Calculated results with some random noise added

At the approximate HSE06 level, the F_O-La_Hf pair in ferroelectric orthorhombic HfO2 shows a binding energy (positive if they attract) (between neutral defects) of 5.54 eV.